According to ML-DFT (r2SCAN), the (201) surface of HfAu4Ge2 [P42/mnm] has a surface energy per unit area of 0.80 J/m2.

According to ML-DFT (r2SCAN), Co on Al's site in AlN [P63mc] (remark: further charges may be stable) has an acceptor ionization energy (0/1-) of 2.44 eV.

At the ML-r2SCAN with HSE06 band edges level, an oxygen dopant on a fluorine site in CdSnF6 [R-3] (remark: further charges may be stable) shows a (1+/0) level relative to the valence band maximum of 1.57 eV.

At the ML-r2SCAN+rVV10 with HSE06 band edges level, monolayer BiOBr on Ti3C2Cl2 (remark: this method failed a lab check) shows an electron Schottky barrier of -0.15 eV.

At the ML-DFT (r2SCAN) level, amorphous Hf42La25Ca21Si12 oxide (remark: a learned potential made the glass) shows a zero-frequency dielectric constant of 17.3.

At the ML-hybrid DFT (HSE06) level, a fluorine dopant on a sulfur site in GaS [P-6m2] (remark: further charges may be stable) shows a (1+/0) level relative to the valence band maximum of 1.23 eV.

According to ML-r2SCAN+rVV10, CuZn(110) deposited on Ti-terminated CaTiO3(010) (orthorhombic perovskite structure) (remark: this method failed a lab check) has an ideal work of separation of 0.92 J/m2.

At the ML-DFT (r2SCAN) level, amorphous Al52Hf36Si12 oxynitride with 70% N (remark: a learned potential made the glass) shows a zero-frequency dielectric constant of 15.1.

According to ML-DD-RSH-CAM, Ba on Mg's site in AgMg2GaS4 [I-42m] (remark: further charges may be stable) has a (1+/0) level relative to the valence band maximum of 0.73 eV.

At the ML-r2SCAN+D4 level, the (10-13) surface of Bi2In4S9 [P-3c1] shows a surface energy per unit area of 0.47 J/m2.

According to ML-DFT (r2SCAN), a Nb3In/Si(001) stack has a specific interfacial energy of 0.27 J/m2.

At the ML-DFT (r2SCAN) level, the (112) surface of HfSb2 [I4/mcm] shows a surface energy per unit area of 0.95 J/m2.

According to ML-DFT (r2SCAN), SrCa3Sn4O12 [Pm] (remark: without LO-TO splitting) has a highest-frequency Γ mode without LO–TO splitting of 736 cm⁻¹.

At the ML-HSE06+SOC level, AlAsSb (18.75% Sb)/InAlAs (12.5% In) grown on GaAs(110) (remark: this method failed a lab check) shows a conduction band discontinuity ΔEc (positive if higher in In0.125Al0.875As) of 0.10 eV.

According to ML-r2SCAN+rVV10, a-Si-Sr-O-N (cation ratio Si:Sr = 69:31, N/(N+O) = 0.74) (remark: a learned potential made the glass) has a material density of 3.52 g/cm³.

At the ML-r2SCAN+rVV10 level, Pm-3m SmRh(110) on P42/mnm IrO2(100), fit 3 (remark: this method failed a lab check) shows an ideal work of separation of 4.02 J/m2.

At the ML-DFT (r2SCAN) level, a dilute Zn solute in Ir [Fm-3m] shows a ΔH_sol (elemental solute reference) of -0.20 eV.

At the ML-DFT (r2SCAN) level, Gd2OTe2 [P2_1/c] (remark: without LO-TO splitting) shows a highest-frequency Γ mode without LO–TO splitting of 428 cm⁻¹.

According to ML-DFT (r2SCAN), the (201) surface of MnAu3 [Cmmm] has a work function φ of 4.78 eV.

According to ML-HSE06+SOC, SiGe (31.25% Ge)/SiGe (21.875% Ge) grown on Si(001) (remark: this method failed a lab check) has a conduction band discontinuity ΔEc (positive if higher in Si0.78125Ge0.21875) of -0.03 eV.

At the ML-DFT (r2SCAN) level, Ru3Ni2In3 [P-62m] shows an estimated E_gap of 0.00 eV.

According to ML-RPBE, the (112) surface of Ni6GaSi [P4/mmm] has an Ead of C using RPBE of 2.30 eV.

At the ML-DFT (r2SCAN) level, Al6V3Ag10Au30 [Cm] shows an unscreened plasma frequency of 3.31 eV.

At the ML-DFT (r2SCAN) level, the (112) surface of ScRhAl5 [P4/mmm] shows a work function φ of 4.43 eV.

According to ML-DFT (r2SCAN), Ba2CdPoO6 [Fm-3m] has an electron effective mass of 0.183 m_0.

According to ML-DFT (r2SCAN), the (010) surface of Sr3Pd3In8 [Immm] has a DFT-r2SCAN CH3 adsorption energy of 0.51 eV.

According to ML-r2SCAN+rVV10, V10SbS17 [P-3m1] has a K0 of 58 GPa.

According to ML-r2SCAN+rVV10, Si2Bi6SO15 [C2] has a formation energy per atom of -1.81 eV/atom.

According to ML-hybrid DFT (HSE06), the (01-12) surface of CdPdF6 [R-3] (from the bulk band edges) has an ionization potential (IP) of 10.66 eV.

According to ML-DFT (r2SCAN), an amorphous SiO2/HfO2 gate stack with 75% Ce–25% Sn oxide dipole layer (remark: a learned potential made the glass; this method failed a lab check; the HfO2 is largely crystalline) has a threshold voltage shift of -0.416 V.

At the ML-r2SCAN+rVV10 level, Pm-3m BaZrO3(100) on I4mm Pb2ZrTiO6(110) [perovskite (100)] (remark: this method failed a lab check) shows an ideal work of separation of 2.88 J/m2.

At the ML-r2SCAN+rVV10 level, Rb5AuI4 [I4/mmm] shows a shear modulus μ of 6.2 GPa.